Calculated results with some random noise added

crystal, space group, case, method, remark, result
"Hf0.5Zr0.5O2 in hafnia's polar orthorhombic form, with Hf and Zr in alternate (001) planes", -, magnesium in place of one hafnium atom, approximate HSE06, -, thermodynamic charge transition level (-1/-2) from the valence band 0.77 eV
α-quartz SiO2, -, 1NN complex of Ge on the Si sublattice with F substituting for O, approximate HSE06, -, position of the 0/-1 level above the VBM 4.78 eV
wurtzite GaN, -, nearest-neighbour pair of the Ga vacancy and interstitial H, approximate HSE06, -, transition level above valence band (+1/0) 0.66 eV
β-Si3N4, -, Al replacing a Si atom next to Ge at a Si site, approximate HSE06, -, binding energy (positive if they attract) (Al_Si(-1) + Ge_Si(0) → Al_Si–Ge_Si(-1)) -0.29 eV
sapphire (Al2O3), -, Mg_Al-V_Al pair, approximate HSE06, Mg_Al–v_Al(+2) can rearrange into a lower defect; the host may rearrange around Mg_Al–v_Al(+2); Mg_Al–v_Al can rearrange into a lower defect; v_Al(+3) can rearrange into a lower defect; the host may rearrange around v_Al(+3); v_Al can rearrange into a lower defect, binding energy with the Fermi level at the valence band's top 0.6 eV
wurtzite ZnO, -, complex of an Ag atom occupying a Zn site and substitutional Li on the Zn sublattice, approximate HSE06, -, thermodynamic charge transition level (0/-1) from the valence band 0.73 eV
Sc2O3, Ia-3, "interstitial Hf diffusion, bixbyite, charge +4", approximate HSE06, In r2SCAN another form that isn't compact lies up to 0.1 eV below the one that the barrier counts from, activation energy for migration (in all three dimensions) 3.05 eV
cubic GaAs, -, As on Ga's site next to interstitial H, approximate HSE06, -, binding energy of the complex formed via As_Ga(0) + H_i(+1) → As_Ga–H_i(+1) 1.06 eV
Si, -, "interstitial B atom [+1], diamond-cubic", approximate r2SCAN, -, migration enthalpy (in all three dimensions) 0.5 eV
4H-SiC, P63mc, B occupying one Si site and substitutional Mg on the Si site side by side, approximate HSE06, B_Si–Mg_Si can rearrange into a lower defect, +1/0 level relative to the VBM 0.22 eV
tungstenite (WS2), P63/mmc, 1NN complex of the C_S substitutional defect with C on the S sublattice, approximate HSE06, -, binding energy evaluated at the valence band's top 1.14 eV
wurtzite AlN, -, Sc_Al-Si_Al complex, approximate HSE06, -, thermodynamic 0/-1 level above the valence band 5.39 eV
β-Ga2O3, -, Mg_Ga-S_O pair, approximate HSE06, Mg_Ga–S_O(+5) has rearranged away from the named sites; Mg_Ga–S_O(+5) may not be converged; S_O(+4) may not be converged; the host may rearrange around S_O(+4), binding energy evaluated at the host's own trapped hole's level 3.62 eV
m-HfO2, -, first-neighbour pair formed by the In-on-Hf substitution and the Zr_Hf substitutional defect, approximate HSE06, -, binding energy (positive if they attract) (between neutral defects) 0.38 eV
monoclinic ZrO2, P21/c, F at a site normally held by O in the first coordination shell of substitutional C on the O site, approximate HSE06, -, pair binding energy for a Fermi level at mid-gap 0.06 eV
rutile SnO2, -, -4 state of Si_Sn–V_Sn pair, approximate HSE06, -, migration barrier (along [0 0 1]) 1.53 eV
InP, -, "B interstitial in the +3 charge state, zinc-blende", approximate HSE06, "The lowest form's or the saddle's largest moves, in the smaller cell and then in HSE06, add up to over 0.8 Å, so HSE06's value is less sure", long-range migration barrier (in all three dimensions) 1.61 eV
wurtzite BeO, -, complex of substitutional B on the Be sublattice and a V_Be vacancy, approximate HSE06, -, transition level above valence band (+2/+1) 0.05 eV
InGaZnO4, P2/m, "Li on the Zn sublattice immediately neighbouring the W_In substitutional defect, an ordered alloy", approximate HSE06, -, ε(+1/0) above the valence band maximum 2.58 eV
rutile GeO2, -, Ga substituting for Ge adjacent to Sb occupying one Ge site, approximate HSE06, -, "complex binding energy, Ga_Ge(-1) + Sb_Ge(+1) → Ga_Ge–Sb_Ge(0) 1.31 eV"
MgO, Fm-3m, vacant Mg site paired with a V_O vacancy, approximate HSE06, -, neutral binding energy 7.24 eV
litharge-type SnO, -, Ga_Sn substitutional defect immediately neighbouring the K-on-Sn substitution, approximate HSE06, -, binding energy in the neutral charge state 0.71 eV
HfSiO4, I41/amd, complex of a single N atom replacing O and one P atom in place of a host Si atom at nearest-neighbour separation, approximate HSE06, N_O–P_Si(+5) may not be converged, E(+5/+2) − E_VBM 1.28 eV